Q: What does ML-r²SCAN+rVV10 give for monoclinic ZrTe3(10-1) on a tetragonal Ba2HfS4(110) substrate?
A: The interfacial dipole energy is 0.1 eV.